Crystal  Space group  System  Theory  Activation barrier for hopping [eV]
LiNb3O8  C2/c  Li migration by the vacancy mechanism, charge: 1, path: the easiest  ML-r2SCAN on a learned potential's paths  1.12
GeSe  Pnma  Se migration by the vacancy mechanism, charge: -2, path: the easiest  ML-r2SCAN+rVV10 on a learned potential's paths  0.72
Ba₂MgTeO₆  R-3m  migration of the Te vacancy, ion charge: 2, path: the easiest  ML-HSE06 on a learned potential's paths  2.52
FP₂  C2/c  migration of the P vacancy, path: the easiest  ML-HSE06 on a learned potential's paths  0.63
La₆Sc₅V₃Cu₆S₂₄  P2₁/m  migration of the La vacancy, ion charge: 1, path: the easiest  ML-r2SCAN on a learned potential's paths  2.01
nickel carbodiimide  R-3m  migration of the Ni vacancy, ion charge: 2, path: the easiest  ML-HSE06 on a learned potential's paths  1.52
LaYSc₂O₆  P-1  migration of the Sc vacancy, ion charge: 3, path: the easiest  ML-HSE06 on a learned potential's paths  2.33
EuSeBr  P4/nmm  migration of the Br vacancy, path: the easiest  ML-r2SCAN+rVV10 on a learned potential's paths  0.53
zinc pyrovanadate  C2/c  migration of the Zn vacancy, ion charge: 2, path: the easiest  ML-r2SCAN on a learned potential's paths  0.90
Tb₅Zn₃  C2/m  migration of the Tb vacancy, path: the easiest  ML-r2SCAN on a learned potential's paths  0.60
SrAl₃B  Pmmm  diffusion of interstitial Sr, path: the easiest  ML-r2SCAN on a learned potential's paths  0.58
lutetium pyrosilicate  Fd-3m  migration of the Lu vacancy, ion charge: 3, path: the easiest  ML-r2SCAN on a learned potential's paths  2.89
MgP₂  P2₁/c  migration of the Mg vacancy, ion charge: 2, path: the easiest  ML-HSE06 on a learned potential's paths  0.82
K₂RuONI₅  Pnma  migration of the K vacancy, ion charge: 1, path: the easiest  ML-r2SCAN+rVV10 on a learned potential's paths  0.59
tantalum arsenide  I4₁md  diffusion of interstitial As, path: the easiest  ML-r2SCAN on a learned potential's paths  0.91
Ti₃Ga  Pm-3n  migration of the Ti vacancy, path: the easiest  ML-r2SCAN on a learned potential's paths  0.50
F2GeAs  P-4m2  F migration by the interstitial mechanism, charge: 3, path: the easiest  ML-HSE06 on a learned potential's paths  0.22
Pd₂C  Pnnm  diffusion of interstitial Pd, path: the easiest  ML-r2SCAN on a learned potential's paths  0.46
Sr₅TaN₅  Pbcm  migration of the Sr vacancy, ion charge: 2, path: the easiest  ML-r2SCAN on a learned potential's paths  1.01
Ba7HfTi6O21  R3  O migration by the vacancy mechanism, charge: -2, path: the easiest  ML-HSE06 on a learned potential's paths  0.68
Cu2CdSiSSe3  Cm  Cu migration by the interstitial mechanism, charge: 1, path: the easiest  ML-r2SCAN on a learned potential's paths  0.22
ZrAs2  P6422  As migration by the vacancy mechanism, path: the easiest  ML-r2SCAN on a learned potential's paths  0.54
yttrium(III) telluride  Fddd  diffusion of interstitial Y, ion charge: 3, path: the easiest  ML-HSE06 on a learned potential's paths  2.00
Sr₄Th₃TiO₁₂  I4mm  migration of the Sr vacancy, ion charge: 2, path: the easiest  ML-r2SCAN on a learned potential's paths  1.52
magnesium silicon arsenide  I-42d  migration of the Mg vacancy, ion charge: 2, path: the easiest  ML-r2SCAN on a learned potential's paths  0.53
ordered Al₀.₇₅Ga₀.₂₅Sb  P-43m  migration of the Sb vacancy, ion charge: -3, path: the easiest  ML-r2SCAN+rVV10 on a learned potential's paths  1.90
Zn₂K₂TeSF₂  P4mm  migration of the K vacancy, ion charge: 1, path: the easiest  ML-HSE06 on a learned potential's paths  0.52
Hf₄AuZnC₂  P-6m2  migration of the Zn vacancy, path: the easiest  ML-r2SCAN on a learned potential's paths  0.71
TeSe2  C2  Se migration by the interstitial mechanism, path: the easiest  ML-HSE06 on a learned potential's paths  0.36
ordered AlSb₀.₁₂₅P₀.₈₇₅  F-43m  migration of the Al vacancy, ion charge: 3, path: the easiest  ML-r2SCAN on a learned potential's paths  1.80
Sr₂In₂O₅  Ima2  migration of the Sr vacancy, ion charge: 2, path: the easiest  ML-HSE06 on a learned potential's paths  1.55
SrSiN₂  Pna2₁  migration of the Sr vacancy, ion charge: 2, path: the easiest  ML-HSE06 on a learned potential's paths  1.10